Machine-learning estimates for possibly hypothetical materials

Ti<sub>2</sub>CoP in P2<sub>1</sub>/m
functional: ML-PBEsol
estimated band gap: 0.0 eV

BaSr<sub>2</sub>As<sub>4</sub>Se<sub>3</sub>S<sub>6</sub> in P2<sub>1</sub>, temperature: 300 K
functional: ML-r2SCAN+rVV10
κ<sub>lat</sub> without phonon-isotope scattering: 0.7 W/m-K